Surrogate-model predictions (not calculations):

| formula | method | remark | effective work function [eV] |
|---|---|---|---|
| largely disordered BaCr on amorphous ZrO2 | ML-r²SCAN | a learned potential made the glass; this method failed a lab check | 3.5 |